A fitted model's guesses for known or invented materials:

formula & space group & method & formation energy [eV atom⁻¹] \\
\hline
HfZr$_4$Ti$_3$Fe$_2$Cu$_3$Mo$_3$ & No. 216 & ML-r2SCAN & -0.09 \\
CaRh2O4 & Fd-3m & ML-r2SCAN & -1.58 \\